Machine-learning estimates, not calculations

monoclinic HfO₂ [P2₁/c], nitrogen-nitrogen pair (Nᵢ–Nᵢ) / surrogate HSE06 hybrid DFT / binding energy (positive if they attract) (N_i(-3) + N_i(-3) → N_i–N_i(-6)) -1.05 eV
4H-CSi [P6₃mc], vanadium replacing silicon adjacent to a beryllium interstitial defect / ML-predicted HSE06 hybrid DFT (remark: shallow levels aren't counted) / transition level above valence band (+3/+2) 0.07 eV